Surrogate-model predictions

Crystal, Functional, Remark, Result
R-3m Ca2PI(0001) grown on Fm-3m KCl(100), estimated r2SCAN+rVV10, -, work of interfacial separation 0.14 J m⁻²
Pm-3m MgPd(111) on P6/mmm NbAu2(11-20), estimated r2SCAN+rVV10, -, work of interfacial separation 3.12 J m⁻²
I4/mcm Mo5Si3(101) grown on C2/m MgV2O6(001), estimated r2SCAN+rVV10, this method failed a lab check: work of separation, work of interfacial separation 2.34 J m⁻²
Pnnm RuSb2(010) on F-43m ZnTe(110), estimated r2SCAN+rVV10, -, work of interfacial separation 0.97 J m⁻²
R-3m Pt3Te4(0001) grown on Pm-3m RbAu(110), estimated r2SCAN+rVV10, this method failed a lab check: work of separation, work of interfacial separation 0.58 J m⁻²
I4/mcm Hf2Si(211) grown on P4/nmm BaHI(001), estimated r2SCAN+rVV10, this method failed a lab check: work of separation, work of interfacial separation 0.57 J m⁻²
Fd-3m ZrW2(110) on P-43m Cu3VSe4(110), estimated r2SCAN+rVV10, this method failed a lab check: work of separation, work of interfacial separation 2.96 J m⁻²
Pm-3m RuAl(111) grown on Pm-3m SmRh(111), estimated r2SCAN+rVV10, -, work of interfacial separation 4.18 J m⁻²
Fd-3m LaRu2(110) grown on P-6m2 MoP(0001), estimated r2SCAN+rVV10, -, work of interfacial separation 4.47 J m⁻²
Fm-3m Ir(111) grown on P42/mnm MgF2(101), estimated r2SCAN+rVV10, this method failed a lab check: work of separation, work of interfacial separation 0.73 J m⁻²
Fd-3m LaRu2(100) grown on R-3 BaSnF6(10-10), estimated r2SCAN+rVV10, this method failed a lab check: work of separation, work of interfacial separation 0.9 J m⁻²
P63/mmc CrSb(0001) on P63/mmc PtSb(10-10), estimated r2SCAN+rVV10, -, work of interfacial separation 1.96 J m⁻²
Fm-3m Pd(111) grown on P21/m ZrTe3(001), estimated r2SCAN+rVV10, -, work of interfacial separation 1.69 J m⁻²
Ccce AuSn4(010) on I4/mcm RbN3(001), estimated r2SCAN+rVV10, this method failed a lab check: work of separation, work of interfacial separation 0.45 J m⁻²
Fd-3m LaRu2(111) grown on R-3m HgIn(10-14), estimated r2SCAN+rVV10, -, work of interfacial separation 2.34 J m⁻²
Cmcm Fe3Al2Si4(010) grown on P4/mmm TiAl(101), estimated r2SCAN+rVV10, -, work of interfacial separation 3.01 J m⁻²
I4/mmm NbGa3(001) grown on I-42m Cu2HgSiTe4(103), estimated r2SCAN+rVV10, this method failed a lab check: work of separation, work of interfacial separation 1.54 J m⁻²
P6/mmm HfB2(11-20) grown on F-43m BeSe(110), estimated r2SCAN+rVV10, this method failed a lab check: work of separation, work of interfacial separation 1.69 J m⁻²
I4/mmm Ba4Sb2O(001) grown on Fm-3m Cs2PtCl6(100), estimated r2SCAN+rVV10, -, work of interfacial separation 0.28 J m⁻²
Pnma PdGe(101) grown on I41/amd TaBO4(110), estimated r2SCAN+rVV10, this method failed a lab check: work of separation, work of interfacial separation 0.71 J m⁻²
Fm-3m CoSi2(110) grown on Pnma GdAlO3(100), estimated r2SCAN+rVV10, this method failed a lab check: work of separation, work of interfacial separation 1.73 J m⁻²
interface between RuAl(110) and layered boron nitride-type BN(0001), estimated r2SCAN+rVV10, this method failed its lab check, work of separation (WoS) 0.67 J m⁻²
interface between AgMg(110) and Ta2Si(112), estimated r2SCAN+rVV10, "this method has passed no lab check, and failed one on pairs that react", work of separation (WoS) 2.34 J m⁻²
P213 RhSi(100) grown on I41/a HfGeO4(001), estimated r2SCAN+rVV10, this method failed a lab check: work of separation, work of interfacial separation 1.08 J m⁻²
Pm-3m TiRu(111) on Pm-3m TmMg(100), estimated r2SCAN+rVV10, -, work of interfacial separation 3.96 J m⁻²
Cmcm ScGe2(001) grown on R-3m Sr3V2O8(01-12), estimated r2SCAN+rVV10, this method failed a lab check: work of separation, work of interfacial separation 1.08 J m⁻²
P63/mmc BN(0001) grown on P-3m1 Li2CeP2(0001), estimated r2SCAN+rVV10, -, work of interfacial separation 0.37 J m⁻²
Fm-3m NiSi2(111) grown on C2/m NbSb2(10-1), estimated r2SCAN+rVV10, -, work of interfacial separation 1.34 J m⁻²
Pm-3m Pd3Sn(111) grown on Fm-3m Ag(100), estimated r2SCAN+rVV10, -, work of interfacial separation 2.37 J m⁻²
Be(0001) on HfO2(001) (tetragonal zirconia structure), estimated r2SCAN+rVV10, this method failed a lab check: a work of adhesion's change between two substrates, work of separation (WoS) 0.86 J m⁻²
C2/m AlNbO4(001) grown on P-3m1 MgO2H2(0001), estimated r2SCAN+rVV10, -, work of interfacial separation 0.52 J m⁻²
I4/mmm In(101) grown on Fm-3m Co2FeSi(100), estimated r2SCAN+rVV10, -, work of interfacial separation 2.7 J m⁻²